Machine-learning estimates, not calculations

Within surrogate HSE06, As on Al's site next to interstitial O in alpha-Al2O3 (remark: shallow levels aren't counted) is found to have a position of the 0/-2 level above the VBM of 4.85 eV.